# Machine-learning estimates for materials that may not exist (not simulated directly)

Q: What does ML-DFT (r2SCAN) give for a LaMg gate on a-ZrO2, interfacial oxygen 7 nm⁻² (remark: a learned potential made the glass; this method failed a lab check)?
A: The effective work function of the metal on the dielectric is 3.52 eV.

Q: What does ML-DFT (r2SCAN) give for a largely disordered Au3Cr gate on a-HfSiO4 (remark: a learned potential made the glass; this method failed a lab check)?
A: The effective work function of the metal on the dielectric is 4.80 eV.

Q: What does ML-DFT (r2SCAN) give for a MnTl gate on a-SiO2 (remark: a learned potential made the glass; this method failed a lab check)?
A: The effective work function of the metal on the dielectric is 3.89 eV.

Q: What does ML-DFT (r2SCAN) give for an In gate on a-Al2O3 (remark: a learned potential made the glass; this method failed a lab check)?
A: The effective work function of the metal on the dielectric is 3.90 eV.

Task: estimate the ML-DFT (r2SCAN) result for a crystalline IrN gate on a-ZrO2 (remark: a learned potential made the glass; this method failed a lab check).
Answer: effective work function of the metal on the dielectric 4.56 eV

Task: estimate the ML-DFT (r2SCAN) result for an AlLa gate on a-Al2O3 (remark: a learned potential made the glass; this method failed a lab check).
Answer: effective work function of the metal on the dielectric 3.37 eV

Q: What does ML-DFT (r2SCAN) give for a crystalline Zr3CN4 gate on a-Al2O3 (remark: a learned potential made the glass; this method failed a lab check)?
A: The effective work function of the metal on the dielectric is 3.72 eV.

Q: What does ML-DFT (r2SCAN) give for a Nb3Bi gate on a-Al2O3 (remark: a learned potential made the glass; this method failed a lab check)?
A: The effective work function of the metal on the dielectric is 4.18 eV.

Q: What does ML-DFT (r2SCAN) give for crystalline HfAl on amorphous ZrO2 (remark: a learned potential made the glass; this method failed a lab check)?
A: The effective work function of the metal on the dielectric is 3.66 eV.

Task: estimate the ML-DFT (r2SCAN) result for crystalline MoV on amorphous SiO2 (remark: a learned potential made the glass; this method failed a lab check).
Answer: effective work function of the metal on the dielectric 4.09 eV

Q: What does ML-DFT (r2SCAN) give for a Hf3Y gate on a-SiO2 (remark: a learned potential made the glass; this method failed a lab check)?
A: The effective work function of the metal on the dielectric is 3.34 eV.

Task: estimate the ML-DFT (r2SCAN) result for ZrSc on amorphous HfO2 (remark: a learned potential made the glass; this method failed a lab check).
Answer: effective work function of the metal on the dielectric 3.39 eV